Values estimated by a neural network for materials that may not exist (not first-principles results).

Within ML-r2SCAN, Au4Mg6Sn (space group P-6m2) is found to have a real part of the relative permittivity at 633 nm of -17.9.
Mn4TaV3 (space group P-3) was studied in ML-r2SCAN, where its real part of the relative permittivity at 633 nm equals 4.5.
Chevrel-phase Mo6Se8Sr was studied in ML-r2SCAN, where its real part of the relative permittivity at 633 nm equals 17.0.
AgAl3Dy4Fe9 (space group P-6m2) was studied in ML-r2SCAN, where its real part of the relative permittivity at 633 nm equals -3.3.
Within ML-r2SCAN, Ag3CuZr12 (space group P4/mmm) is found to have a real part of the relative permittivity at 633 nm of -10.2.
Within ML-r2SCAN, BaCa2Ga9 (space group R-3m) is found to have a real part of the relative permittivity at 633 nm of -15.1.
Within ML-r2SCAN, Ag12CoIn3Ni12Pd4 (space group I4/m) is found to have a real part of the relative permittivity at 633 nm of -8.9.
Within ML-r2SCAN, Al7AuB16Pt20 (space group P-62m) is found to have a real part of the relative permittivity at 633 nm of 5.8.